Estimated by a model fitted to DFT

## Pm-3m TmTl(110) on Pmmn Cu3Al(100)
estimated r2SCAN+rVV10 results
ideal work of separation (W_sep): 2.39 J m⁻²

## Cu(111) on top of TiO2(001) (brookite type)
estimated r2SCAN+rVV10 results
remark: this method failed a lab check: a work of adhesion's change between two substrates
separation work: 1.12 J m⁻²

## NbSe2(0001) [P6_3/mmc] covered by W(111) [Pm-3n]
estimated r2SCAN+rVV10 results
ideal work of separation (W_sep): 2.94 J m⁻²

## P63/mmc Sr(0001) on P63/m Si3N4(10-10)
estimated r2SCAN+rVV10 results
remark: this method failed a lab check: work of separation
ideal work of separation (W_sep): 2.5 J m⁻²